Estimates, from a fitted model

# ML-estimated fundamental gap [eV]; ML-estimated dielectric constant; ML-estimated fusion temperature [K]; ML-estimated formation enthalpy [eV atom⁻¹]
Cu$_{0.399}$Au$_{0.021}$Bi$_{2}$Se$_{3}$ = 0.66 54 930 -0.32
DyCaAsO = 1.88 19.4 2100 -2.55
In$_{2}$Pb$_{0.95}$Nb$_{0.05}$S$_{4}$ = 1.66 54 1200 -0.67
BaMn$_{2}$As$_{1.95}$P$_{0.05}$ = 0.82 21.3 1700 -0.84
Ge$_{3}$Bi$_{3}$O$_{10.3}$S$_{0.2}$ = 3.41 21.2 1200 -1.60
Dy1 Ga3 S6 = 2.77 13.0 1300 -1.29
Sn3Sb0.5P0.5O5F = 3.00 19.2 940 -1.83
Pb$_{0.95}$Sr$_{0.05}$S = 0.56 215 1300 -0.58
In$_{1.7}$Ga$_{0.3}$Se$_{3}$ = 1.92 11.8 1200 -0.67
Br1 H1 Hg1 O1 = 3.06 10.9 570 -0.68
Ag5 Na1 O8 P2 = 2.67 9.4 1000 -1.46
Ca2 K1 O10 Ta3 (P2$_{1}$/m, monoclinic) = 3.94 40.6 1900 -3.14
Na6S9Sb4 = 2.00 21.8 790 -0.83
Cd1 La2 O10 Ti3 = 3.28 60 1800 -3.28
Be0.5Zn0.5Te = 2.68 9.2 1500 -0.51
I5 In1 Na2 O15 = 4.07 10.5 780 -0.75